Estimated by a model fitted to DFT

Compound	Space group	Case	Theory	Remark	(5+/3+) defect level above the top of the valence band [eV]
HfO2	Pca21	Al on Hf's site next to Te on O's site	ML-predicted HSE	shallow levels aren't counted	1.07